Estimated by a model fitted to DFT

Formula & Functional & Remark & Result \\
\hline
tetragonal Pt2Si(100)/orthorhombic Ti6Ge5(011) junction & ML-estimated r2SCAN+rVV10 & - & work of interfacial separation 3.45 J/m^2 \\
cubic AuZn(111)/antiperovskite Ti3AlC(111) junction & ML-estimated r2SCAN+rVV10 & - & work of interfacial separation 3.21 J/m^2 \\
Cu3Au-type HfIr3(100)/tetragonal Ni3P(100) junction & ML-estimated r2SCAN+rVV10 & - & work of interfacial separation 4.45 J/m^2 \\
orthorhombic AuSn4(010)/tetragonal Co2B(101) junction & ML-estimated r2SCAN+rVV10 & - & work of interfacial separation 2.75 J/m^2 \\
orthorhombic Ti6Ge5(011)/orthorhombic GeSe(100) junction & ML-estimated r2SCAN+rVV10 & this method failed a lab check: work of separation & work of interfacial separation 1.94 J/m^2 \\
Fe2P-type Pd2Si(0001)/orthorhombic AlInN2(010) [wurtzite (10-10)] junction & ML-estimated r2SCAN+rVV10 & this method failed a lab check: work of separation & work of interfacial separation 2.73 J/m^2 \\
rock-salt ThGe(100)/MAX-phase V2GaC(10-10) junction & ML-estimated r2SCAN+rVV10 & - & work of interfacial separation 1.77 J/m^2 \\
spinel ZnCr2O4(100)/rhombohedral Cs2O(10-14) junction & ML-estimated r2SCAN+rVV10 & - & work of interfacial separation 1.63 J/m^2 \\
orthorhombic PdGe(011)/ReO3-type UO3(110) junction & ML-estimated r2SCAN+rVV10 & this method failed a lab check: work of separation & work of interfacial separation 0.89 J/m^2 \\
corundum-type Ga2O3(0001)–CuPd(110) interface & ML-estimated r2SCAN+rVV10 & this method failed a lab check: a work of adhesion's change between two substrates & work of separation (WoS) 1.52 J/m^2 \\
cubic ZrC(100)/tetragonal Ir3Si(001) junction & ML-estimated r2SCAN+rVV10 & - & work of interfacial separation 3.63 J/m^2 \\
B1 MgO(100)/tetragonal Cs2HgO2(001) junction & ML-estimated r2SCAN+rVV10 & - & work of interfacial separation 0.3 J/m^2 \\